crystal, symmetry, method, result
Sr6VH16, Fm-3m, ML-r²SCAN, G-modulus 27.9 GPa
trigonal LiNaS2H2, P3m1, ML-r²SCAN, effective mass of electrons 0.45 m0